Formula, Method, Remark, Predicted Tauc gap [eV]
melt-quenched amorphous Si53Ge6Se41, ML-r²SCAN with HSE06's shift, a learned potential made the glass; this method failed a lab check, 1.64
melt-quenched amorphous Ge21Se40Sb30S9, ML-r²SCAN with HSE06's shift, a learned potential made the glass; this method failed a lab check, 0.88
melt-quenched amorphous Si0.74Hf0.26ON0.667, ML-r²SCAN with HSE06's shift, a learned potential made the glass; this method failed a lab check, 4.30
melt-quenched amorphous 91HfO2-9WO3 (mol%), ML-r²SCAN with HSE06's shift, a learned potential made the glass; this method failed a lab check, 4.34
amorphous Ta34Ga30Y28Zn8 oxide, ML-r²SCAN with HSE06's shift, a learned potential made the glass; this method failed a lab check, 4.93
melt-quenched amorphous 90.1WO3-9.9Al2O3 (mol%), ML-r²SCAN with HSE06's shift, a learned potential made the glass; this method failed a lab check, 4.10
melt-quenched amorphous 87.6SiO2-6.2Al2O3-3.9B2O3-2.2Bi2O3 (mol%), ML-r²SCAN with HSE06's shift, a learned potential made the glass; this method failed a lab check, 5.83
melt-quenched amorphous 71ZrO2-29SiO2 (mol%), ML-r²SCAN with HSE06's shift, a learned potential made the glass; this method failed a lab check, 5.32
a-Ge15Sn13Ga12In60, ML-r²SCAN with HSE06's shift, a learned potential made the glass; this method failed a lab check, 0.59
melt-quenched amorphous Ge41Sb16Se30Te13, ML-r²SCAN with HSE06's shift, a learned potential made the glass; this method failed a lab check, 0.52
melt-quenched amorphous 59SiO2-41TiO2 (mol%), ML-r²SCAN with HSE06's shift, a learned potential made the glass; this method failed a lab check, 4.65
melt-quenched amorphous 59.1PbO-33.3SiO2-7.5P2O5 (mol%), ML-r²SCAN with HSE06's shift, a learned potential made the glass; this method failed a lab check, 3.83
melt-quenched amorphous Pb34As36Se30, ML-r²SCAN with HSE06's shift, a learned potential made the glass; this method failed a lab check, 0.89
amorphous Al4Te85Se11, ML-r²SCAN with HSE06's shift, a learned potential made the glass; this method failed a lab check, 0.53
amorphous W68Cr32 oxynitride with 50% N, ML-r²SCAN with HSE06's shift, a learned potential made the glass; this method failed a lab check, 2.97
amorphous Zr55Hf37Ge8 oxide, ML-r²SCAN with HSE06's shift, a learned potential made the glass; this method failed a lab check, 5.17
amorphous Al31Se69, ML-r²SCAN with HSE06's shift, a learned potential made the glass; this method failed a lab check, 2.17
melt-quenched amorphous As41Ag6Sb9S44, ML-r²SCAN with HSE06's shift, a learned potential made the glass; this method failed a lab check, 1.32
melt-quenched amorphous 61.5ZrO2-26.8MgO-11.7Al2O3 (mol%), ML-r²SCAN with HSE06's shift, a learned potential made the glass; this method failed a lab check, 5.34
melt-quenched amorphous As22S52Se15Al11, ML-r²SCAN with HSE06's shift, a learned potential made the glass; this method failed a lab check, 1.87
melt-quenched amorphous Ge38As27Sb9Te26, ML-r²SCAN with HSE06's shift, a learned potential made the glass; this method failed a lab check, 0.37
amorphous Ni96Hf4 oxide, ML-r²SCAN with HSE06's shift, a learned potential made the glass; this method failed a lab check, 3.89
melt-quenched amorphous Ge12Te31Se57, ML-r²SCAN with HSE06's shift, a learned potential made the glass; this method failed a lab check, 1.05
melt-quenched amorphous 39MgO-32CaO-29SrO (mol%), ML-r²SCAN with HSE06's shift, a learned potential made the glass; this method failed a lab check, 4.16